Machine-learning estimates for real and hypothetical materials (not simulated directly)

When Ag2GeNiO4 [No. 12] is calculated with ML-r2SCAN+U, the modulus of rigidity (G) is 45.0 GPa.
When Lu5Se6 [C2/m] is calculated with ML-r²SCAN, the predicted electronic band gap is 0.00 eV.
When Ga7LaO28Si8 [No. 1] is calculated with ML-r²SCAN, the predicted electronic band gap is 4.75 eV.
We ran ML-r2SCAN+rVV10 on Ca6K2Te7 [No. 102] and found that its enthalpy of formation is -1.73 eV/atom.
When the V(F) defect in CCs3FO3 [No. 167] is calculated with ML-r2SCAN with HSE06 band edges (remark: further charges may be stable), the (0/−) CTL above the VBM is 5.46 eV.
When Zr on Sc's site in Sc11Nb3O24 [P1] is calculated with an ML model of the study of a defect (r2SCAN, against HSE06's band edges, with one trapped carrier's self-interaction removed) (remark: further charges may be stable), the energy of formation of the defect with the Fermi energy at the gap centre, in the growth limit that favours it is -1.23 eV.
We ran ML-r²SCAN on Na5MgPoAs2Au [R3m] and found that its valence-band hole effective mass is 0.66 m₀.
When Mg2Se8Ti3 [No. 198] (temperature: 300) is calculated with ML-r2SCAN+rVV10, the Tr(κ_L)/3 of the isotopically pure material at 300 K (BTE, r2SCAN functional) is 1.99 W m-1 K-1.
When Nb3Ir12Ge2 [Amm2] is calculated with ML-r²SCAN, the modulus of rigidity (G) is 153 GPa.
When the C(O) defect in Al3NO3 [No. 166] is calculated with ML-r2SCAN with HSE06 band edges (remark: further charges may be stable), the (+/0) CTL above the VBM is 2.30 eV.
When ZrRu3Ga2 [P-3m1] is calculated with ML-r²SCAN, the modulus of rigidity (G) is 96 GPa.
When a (301)-oriented As2HfTi3 surface [No. 107] is calculated with an ML model of the study of adsorption in HSE06 (starting from r2SCAN's structures), the F adsorption energy (HSE06) is -2.95 eV.
When As2Cu4Y [No. 136] is calculated with ML-r²SCAN, the modulus of rigidity (G) is 49 GPa.
When Pt3SiY2 [No. 40] is calculated with ML-r²SCAN (remark: without LO-TO splitting), the highest Γ-point phonon frequency is 348 cm-1.
When MnSSb2 [No. 160] is calculated with ML-HSEsol, the predicted electronic band gap is 0.00 eV.
When BiNi2O6Sb [No. 146] is calculated with ML-r2SCAN+U, the electron band mass is 1.38 m₀.